Surrogate-model predictions for real and hypothetical materials.

Within an ML model of the study of adsorption in HSE06+D4 (starting from r2SCAN's structures), the Sc3Ir3Ge2B(112) surface [#115] is found to have an adsorption energy of O by HSE06+D4 of -1.84 eV.
Within ML-RPBE, the ScHfN2(10-11) surface [#166] is found to have an adsorption energy of O by RPBE of -1.74 eV.
the Hf8Ta24CuHg7(101) surface [#99] was studied in ML-RPBE, where its adsorption energy of HCOO by RPBE equals -3.07 eV.
the Mg5GaSn(100) surface [#12] was studied in ML-RPBE, where its adsorption energy of H by RPBE equals -0.16 eV.